Neural-network predictions for materials that may not exist.

When ZnxCd1−xSe (x = 0.375)/GaAs1−xSbx (x = 0.5) on a (001) GaAs substrate is calculated with ML-HSE06 with spin–orbit coupling (remark: this method failed a lab check), the conduction band offset of the second layer with respect to the first layer is 0.58 eV.
When Al0.5625Ga0.4375As0.75P0.25/ZnS1−xSex (x = 0.3125) on a (001) ZnS0.4375Se0.5625 substrate is calculated with ML-HSE06 with spin–orbit coupling (remark: this method failed a lab check), the conduction band offset of the second layer with respect to the first layer is -0.01 eV.
We ran ML-HSE06 with spin–orbit coupling on GaAs0.3125Sb0.6875/GaAs on InP(001) (remark: this method failed a lab check) and found that its conduction band offset of the second layer with respect to the first layer is -0.35 eV.
When In0.1875Al0.625Ga0.1875P/In0.125Ga0.875As0.625P0.375 on a (001) GaAs substrate is calculated with ML-HSE06 with spin–orbit coupling (remark: this method failed a lab check), the conduction band offset of the second layer with respect to the first layer is 0.12 eV.
We ran ML-HSE06 with spin–orbit coupling on CdS1−xTex (x = 0.3125)/AlxGa1−xAs (x = 0.4375) on a (001) GaSb substrate (remark: this method failed a lab check) and found that its conduction band offset of the second layer with respect to the first layer is 0.32 eV.
When Al0.5625Ga0.4375As0.6875Sb0.3125/In0.6875Ga0.3125As0.9375Sb0.0625 on a (001) InP substrate is calculated with ML-HSE06 with spin–orbit coupling (remark: this method failed a lab check), the conduction band offset of the second layer with respect to the first layer is -0.99 eV.
When In0.875Al0.125P0.625Sb0.375/MgSe on a (001) GaAs0.125Sb0.875 substrate is calculated with ML-HSE06 with spin–orbit coupling (remark: this method failed a lab check), the conduction band offset of the second layer with respect to the first layer is 0.67 eV.
We ran ML-HSE06 with spin–orbit coupling on In0.0625Al0.9375N/Al0.1875Ga0.8125N on Al0.1875Ga0.8125N(0001) (remark: this method failed a lab check) and found that its conduction band offset of the second layer with respect to the first layer is -0.78 eV.
When Al0.0625Ga0.9375Sb/In0.0625Al0.9375As0.5Sb0.5 on GaSb(001) is calculated with ML-HSE06 with spin–orbit coupling (remark: this method failed a lab check), the conduction band offset of the second layer with respect to the first layer is 0.13 eV.
We ran ML-HSE06 with spin–orbit coupling on AlAs1−xSbx (x = 0.6875)/InxGa1−xP (x = 0.75) on a (001) Hg0.625Mg0.375S substrate (remark: this method failed a lab check) and found that its conduction band offset of the second layer with respect to the first layer is -0.42 eV.
We ran ML-HSE06 with spin–orbit coupling on AlxGa1−xN (x = 0.625)/ZnO on a (10−10) Mg0.3125Zn0.6875O substrate (remark: this method failed a lab check) and found that its conduction band offset of the second layer with respect to the first layer is -0.94 eV.
When ZnSe1−xTex (x = 0.3125)/In0.4375Al0.3125Ga0.25P on a (110) Si substrate is calculated with ML-HSE06 with spin–orbit coupling (remark: this method failed a lab check), the conduction band offset of the second layer with respect to the first layer is -0.09 eV.
We ran ML-HSE06 with spin–orbit coupling on In0.1875Al0.8125As0.0625Sb0.9375/GaAs0.375Sb0.625 on AlSb(001) (remark: this method failed a lab check) and found that its conduction band offset of the second layer with respect to the first layer is -0.97 eV.
When Ge1−xSnx (x = 0.125)/InxAl1−xAs (x = 0.5) on a (001) InP substrate is calculated with ML-HSE06 with spin–orbit coupling (remark: this method failed a lab check), the conduction band offset of the second layer with respect to the first layer is 0.42 eV.
We ran ML-HSE06 with spin–orbit coupling on InxGa1−xAs (x = 0.25)/AlAs on a (001) In0.3125Ga0.6875As0.9375P0.0625 substrate (remark: this method failed a lab check) and found that its conduction band offset of the second layer with respect to the first layer is 0.45 eV.
We ran ML-HSE06 with spin–orbit coupling on AlSb/In0.5625Al0.4375As0.5625Sb0.4375 on a (110) GaSb substrate (remark: this method failed a lab check) and found that its conduction band offset of the second layer with respect to the first layer is -0.66 eV.